ZrO2 with a crystalline WTa metal gate was studied in ML-r2SCAN (remark: a learned potential made the glass; this method failed a lab check), where its effective work function equals 3.78 eV.
Al2O3 with an Al3Mg metal gate was studied in ML-r2SCAN (remark: a learned potential made the glass; this method failed a lab check), where its effective work function equals 3.50 eV.
Within ML-r2SCAN, Al2O3 with a W3Ga metal gate (remark: a learned potential made the glass; this method failed a lab check) is found to have an effective work function of 4.14 eV.
Within ML-r2SCAN, Al2O3 with an Au3Ru metal gate (remark: a learned potential made the glass; this method failed a lab check) is found to have an effective work function of 4.97 eV.
Within ML-r2SCAN, crystalline Hf3MoN4 on amorphous Al2O3 with 4.5 O/nm² between them (remark: a learned potential made the glass; this method failed a lab check) is found to have an effective work function of 4.61 eV.
SiO2 with a VY metal gate was studied in ML-r2SCAN (remark: a learned potential made the glass; this method failed a lab check), where its effective work function equals 3.13 eV.
Within ML-r2SCAN, Al2O3 with a TiSi3 metal gate (remark: a learned potential made the glass; this method failed a lab check) is found to have an effective work function of 4.15 eV.
Within ML-r2SCAN, Al2O3 with a Ru3Au metal gate (remark: a learned potential made the glass; this method failed a lab check) is found to have an effective work function of 4.70 eV.
CdAg on amorphous Al2O3 was studied in ML-r2SCAN (remark: a learned potential made the glass; this method failed a lab check), where its effective work function equals 3.92 eV.
LuCd on amorphous Al2O3 was studied in ML-r2SCAN (remark: a learned potential made the glass; this method failed a lab check), where its effective work function equals 3.44 eV.
Within ML-r2SCAN, Ti3Au on amorphous Al2O3 (remark: a learned potential made the glass; this method failed a lab check) is found to have an effective work function of 3.84 eV.
Within ML-r2SCAN, Al2O3 with a Tl3Co metal gate (remark: a learned potential made the glass; this method failed a lab check) is found to have an effective work function of 3.80 eV.
Al2O3 with a Lu3Tc metal gate was studied in ML-r2SCAN (remark: a learned potential made the glass; this method failed a lab check), where its effective work function equals 3.37 eV.
HfO2 with a Tl3Pt metal gate was studied in ML-r2SCAN (remark: a learned potential made the glass; this method failed a lab check), where its effective work function equals 3.91 eV.
Al2O3 with a Nb3Ba metal gate was studied in ML-r2SCAN (remark: a learned potential made the glass; this method failed a lab check), where its effective work function equals 3.29 eV.
Within ML-r2SCAN, ZrO2 with a ReY metal gate, interfacial oxygen 7 nm⁻² (remark: a learned potential made the glass; this method failed a lab check) is found to have an effective work function of 3.49 eV.